Estimated by a model fitted to DFT

ML-estimated r2SCAN+rVV10 predicts that Cmcm CrB(021) on Pbcn FeAl3Si2(100) has a W_sep of 4.4 J/m^2.

ML-estimated r2SCAN+rVV10 gives a tetragonal Pt2Si (101)/hexagonal AlB2 (10-12) junction a W_sep of 2.7 J/m^2.